Estimates, from a fitted model

# ML-estimated elastic constant C44 [GPa]
In4Te2H2O5 = 21.1
Tl3SbSe3 = 8.5
Pt0.76Rh0.24 = 100
SmFeBr5 = 8.2
Mn0.912V0.038O = 69
YPdIn5 = 30.6
ZrBr4 = 5.0
Zn0.74Fe0.18Mg0.08In1.8Er0.2O4 = 65